Machine-learning estimates, not calculations

crystal  theory  remark  W_sep [J/m²]
interface between Ir(001) and SnO₂(101)  estimated r²SCAN+rVV10  this method failed a lab check: a work of adhesion's change between two substrates  2.35
orthorhombic Y₄C₅(110)/SiO₂(110) (I-42d) interface  estimated r²SCAN+rVV10  this method failed a lab check: work of separation  2.25